Output of a DFT surrogate (not first-principles results):

With an ML model of a learned potential, we obtain for Si0.53Y0.27Al0.2O1.561N0.136 glass a density of 3.28 g cm⁻³.